Machine-learning estimates, not calculations

{"compound": "I4_1/a HfGeO4(112) with a P4_2/mnm Bi2MgO6(110) overlayer", "method": "surrogate r2SCAN+rVV10", "interface separation energy [J/m²]": 1.52}
{"compound": "Ce(001) on a V-terminated V3Si(111) substrate", "method": "surrogate r2SCAN+rVV10", "remark": "this method has passed no lab check, and failed one on pairs that react", "work of interfacial separation per unit area [J/m²]": 3.21}